Estimated by a model fitted to DFT

Crystal; Symmetry; System; Method; Remark; Result
zinc-blende ZnS; #216; iodine interstitial migration, 3+ charge state; estimated r2SCAN; -; migration barrier 1.19 eV
zinc-blende CdTe; #216; Y_Cd-F_Te associate; surrogate HSE06; shallow levels aren't counted; E(0/2+) - E_VBM 1.05 eV
m-ZrO2; -; Fe_i-Sc_Zr associate; ML-predicted HSE06; shallow levels aren't counted; E(1−/0) - E_VBM 3.98 eV
3C-SiC; #216; V_C-Ge_C associate; ML-HSE06; -; association energy (Fermi level in the middle of the gap, energy cost of separating the pair) 0.9 eV
monoclinic HfO2; P21/c; F on O's site next to interstitial Fe; estimated HSE06; -; association energy (neutral pair from neutral constituents, energy cost of separating the pair) 0.65 eV
beta-Ga2O3; #12; Cr_i-W_Ga associate; ML-estimated HSE06; -; association energy ((W_Ga–Cr_i)¹⁺ formed from W_Ga⁰ + Cr_i¹⁺, energy cost of separating the pair) 0.57 eV
zinc-blende ZnSe; -; Cu_i-As_Se associate; surrogate HSE06; -; association energy ((As_Se–Cu_i)¹⁺ formed from As_Se⁰ + Cu_i¹⁺, energy cost of separating the pair) 0.39 eV
CuAu-I ordered In0.5Ga0.5As; #115; In_Ga-Al_In associate, an ordered alloy; ML-HSE06; -; association energy (Fermi level at the conduction band minimum, energy cost of separating the pair) 0.03 eV
antiferrodistortive SrTiO3; -; Zr_Sr-Mo_Sr associate; ML-predicted HSE06; -; association energy ((Mo_Sr–Zr_Sr)⁴⁺ formed from Mo_Sr²⁺ + Zr_Sr²⁺, energy cost of separating the pair) 0.09 eV
diamond-cubic Si; #227; tungsten interstitial migration, 1+ charge state; ML-predicted r2SCAN; -; migration barrier 1.66 eV
rutile SnO2; P42/mnm; Sc on Sn's site next to a vacancy of Sn; surrogate HSE06; shallow levels aren't counted; E(2−/1−) - E_VBM 2.43 eV
alpha-quartz SiO2; #154; Na_i-Ca_Si associate; surrogate HSE06; -; association energy (Fermi level at the valence band maximum, energy cost of separating the pair) -0.02 eV